However they are worded, all statements below give machine-learned estimates of the named method's results, not calculations or measurements. Some random noise has been added.

If estimated r²SCAN is used for the AgMg(110)/CoSi2(111) (fluorite type) junction incorporating Cr at an areal density of 11.5 nm^-2 (remark: not checked against measurements), the resulting relaxed adhesion energy (work per area to split the interface, minimized over which surface keeps the impurity) is 2.2 J m⁻².
Modelling ThO2(110) (fluorite type) coated with Cr(110), with 3.0 atoms of C per square nanometre at the boundary (remark: not checked against measurements) with estimated r²SCAN, one finds that the relaxed work of adhesion is 0.7 J m⁻².
Estimated work of separation (relaxed, with the impurity staying on whichever surface gives the lower energy) for the Ru(0001)/SnO2(110) (rutile type) boundary decorated with 4.7e14 F atoms per square centimetre (remark: this method failed a lab check: a work of adhesion's change between two substrates) (estimated r²SCAN+rVV10): 2.3 J m⁻².
The estimated r²SCAN+rVV10 prediction for the relaxed work of adhesion of the Cd(0001)-on-SiC(110) (zinc blende structure) interface carrying 1.2e15 atoms/cm² of Mn (remark: this method failed its lab check) is about 2.8 J m⁻².
Evaluating the relaxed separation work for an overlayer of Tl(0001) on TaN-terminated Ta2N(11-21) (ε-Fe2N type) with Cl at a coverage of 0.90 ML at the buried interface (remark: this method has passed no lab check, and failed one on pairs that react) with estimated r²SCAN+rVV10 gives about 0.6 J m⁻².
If estimated r²SCAN is used for a film of Ag(111) on TaN-terminated Ta2N(11-21) (ε-Fe2N type) with C at a dose of 9.8e14 cm^-2 at the interface (remark: not checked against measurements), the resulting relaxed adhesion energy (work per area to split the interface, minimized over which surface keeps the impurity) is 0.6 J m⁻².
Note on Mo(110) in contact with NbB(010) (CrB type) across an interface containing 12.0 atoms of Cl per square nanometre (remark: not checked against measurements): work of separation (relaxed, with the impurity staying on whichever surface gives the lower energy) with estimated r²SCAN is 1.44 J m⁻².
For Pb(001) in contact with TaSi2(10-11) (C40 type) across an interface containing 7.2 atoms of Cl per square nanometre (remark: this method has passed no lab check, and failed one on pairs that react), the relaxed film-substrate work of separation expected from estimated r²SCAN+rVV10 is about 0.4 J m⁻².
